Machine-learning estimates for possibly hypothetical materials

When cubic Sr$_{26}$CaO$_{27}$ (space group Fm$\bar{3}$m) is calculated with ML-r2SCAN and HSE06, the high-frequency dielectric constant is 3.25.